Estimated by a model fitted to DFT

film of cubic ZnS(110) on LiZnN(110); ML-estimated r2SCAN+rVV10; work of interfacial separation 0.84 J/m2
film of Ti5Si3(0001) on cubic ZnS(111)A; ML-estimated r2SCAN+rVV10 (remark: this method failed a lab check: work of separation); work of interfacial separation 2.34 J/m2
I-42m Cu2CdSiTe4(001) on Pnnm FeAs2(101); ML-estimated r2SCAN+rVV10; work of interfacial separation 1.02 J/m2
film of Nb3Au(100) on Tc(10-11); ML-estimated r2SCAN+rVV10; work of interfacial separation 4.96 J/m2
film of NbB2(0001) on Co2Al9(101); ML-estimated r2SCAN+rVV10; work of interfacial separation 4.49 J/m2
film of NdS2(100) on ZnO(10-10); ML-estimated r2SCAN+rVV10; work of interfacial separation 1.02 J/m2
film of MoP(10-10) on Zr2Si(101); ML-estimated r2SCAN+rVV10; work of interfacial separation 3.32 J/m2
film of CuAl2(110) on FePd(101); ML-estimated r2SCAN+rVV10; work of interfacial separation 3.39 J/m2
film of WSi2(001) on Co2Al9(001); ML-estimated r2SCAN+rVV10; work of interfacial separation 3.71 J/m2
film of BaZnO2(01-12) on TlBr(110); ML-estimated r2SCAN+rVV10; work of interfacial separation 0.84 J/m2
film of Bi2TeO5(100) on Sr3Ti2O7(001); ML-estimated r2SCAN+rVV10; work of interfacial separation 0.96 J/m2
film of NbSe2(0001) on Xe(110); ML-estimated r2SCAN+rVV10 (remark: this method failed a lab check: work of separation); work of interfacial separation 0.16 J/m2
film of Ni3Sn4(100) on Pd4S(110); ML-estimated r2SCAN+rVV10; work of interfacial separation 3.17 J/m2
film of hexagonal C(0001) on AlF3(10-11); ML-estimated r2SCAN+rVV10 (remark: this method failed a lab check: work of separation); work of interfacial separation 0.2 J/m2
Fm-3m Ir2P(110) on Im-3m Fe(110); ML-estimated r2SCAN+rVV10; work of interfacial separation 4.82 J/m2
film of Ru(10-10) on MgBe2N2(10-11); ML-estimated r2SCAN+rVV10 (remark: this method failed a lab check: work of separation); work of interfacial separation 2.06 J/m2
film of TiTc(100) on ZrAl3(101); ML-estimated r2SCAN+rVV10; work of interfacial separation 4.36 J/m2
P6/mmm ZrB2(10-11) on Fd-3m LaRu2(110); ML-estimated r2SCAN+rVV10; work of interfacial separation 4 J/m2
Pm-3m YPd3(110) on Pna21 BiInO3(100); ML-estimated r2SCAN+rVV10 (remark: this method failed a lab check: work of separation); work of interfacial separation 2.18 J/m2
NiAl(110) on GeO2(0001) (quartz type); ML-estimated r2SCAN+rVV10 (remark: this method failed a lab check: a work of adhesion's change between two substrates); work of separation (WoS) 0.46 J/m2
film of BiTi8O7(010) on Ta2Ni(101); ML-estimated r2SCAN+rVV10; work of interfacial separation 3.16 J/m2
film of MnIr(110) on rhombohedral Ga2O3(10-11); ML-estimated r2SCAN+rVV10 (remark: this method failed a lab check: work of separation); work of interfacial separation 2.17 J/m2
Zn(0001) on SnO2-ended BaSnO3(001) (cubic perovskite structure); ML-estimated r2SCAN+rVV10 (remark: this method failed a lab check: a work of adhesion's change between two substrates); work of separation (WoS) 1.12 J/m2
Fddd RuAl2(001) on C2/c Y2SiO5(11-1); ML-estimated r2SCAN+rVV10; work of interfacial separation 1.39 J/m2
CoAl(110) on lithium metasilicate-structured Li2SiO3(100); ML-estimated r2SCAN+rVV10 (remark: this method failed a lab check: a work of adhesion's change between two substrates); work of separation (WoS) 0.47 J/m2
film of SrSn(111) on La2Zr2O7(110); ML-estimated r2SCAN+rVV10 (remark: this method failed a lab check: work of separation); work of interfacial separation 0.81 J/m2
Fm-3m Rh2P(110) on P63mc MoN(10-10); ML-estimated r2SCAN+rVV10; work of interfacial separation 3.02 J/m2
film of InTe(111) on NbTe2(20-1); ML-estimated r2SCAN+rVV10; work of interfacial separation 0.5 J/m2
film of Tb(10-10) on hexagonal NbN(10-10); ML-estimated r2SCAN+rVV10; work of interfacial separation 3.31 J/m2
Pm-3m SrTl(110) on I4mm BaSrTi2O6(110) [perovskite (100)]; ML-estimated r2SCAN+rVV10 (remark: this method failed a lab check: work of separation); work of interfacial separation 1.69 J/m2
film of IrO2(100) on MnAs(10-10); ML-estimated r2SCAN+rVV10; work of interfacial separation 2.43 J/m2
film of YB4(001) on TaO2(110); ML-estimated r2SCAN+rVV10; work of interfacial separation 2.08 J/m2